Approximate values from a learned model.

compound & theory & remark & conduction band offset of the second layer with respect to the first layer [eV] \\
\hline
interface of Ga$_{0.0625}$Al$_{0.9375}$N with In$_{0.25}$Al$_{0.125}$Ga$_{0.625}$N grown on Al$_{0.5625}$Ga$_{0.4375}$N(0001) & ML-HSE06 + spin-orbit coupling & this method failed a lab check & -1.58 \\
interface of In$_{0.375}$Al$_{0.375}$Ga$_{0.25}$P$_{0.9375}$Sb$_{0.0625}$ with AlSb grown on InP(001) & ML-HSE06 + spin-orbit coupling & this method failed a lab check & 0.27 \\
interface of Al$_{0.375}$Ga$_{0.625}$As$_{0.0625}$P$_{0.9375}$ with GaP grown on GaP(001) & ML-HSE06 + spin-orbit coupling & this method failed a lab check & 0.23 \\
In0.1875Al0.0625Ga0.75N/Al0.3125Ga0.6875N on AlN(0001) & ML-HSE06 + spin-orbit coupling & this method failed a lab check & 0.89 \\